Machine-learning estimates, not calculations

Calculations on Ta atom at an interstitial site, q = +4 in 4H-SiC with estimated r2SCAN yield a kinetic barrier to long-range diffusion of 2.11 eV.